{"formula": "cubic ordered Zr1.5Ti1.5Zn3C", "sg": "Fd-3m", "xc": "ML-DFT-r2SCAN", "predicted band gap [eV]": 0.00}